Estimated by a model fitted to DFT

4H-SiC, nearest-neighbor pair of interstitial Cr and As at a Si site | ML-HSE06 | binding energy (positive if they attract) (Fermi level at the conduction band's bottom): 0.72 eV
wurtzite GaN, Sn on the Ga sublattice with Y at a site normally held by Ga as its nearest neighbour | ML-HSE06 | fixed-charge binding energy (q = +1): -0.03 eV